ML-r2SCAN, of the electrons alone, at long wavelengths predicts that CaErS(BS3) (Cmcm) has a refr. index of 2.26.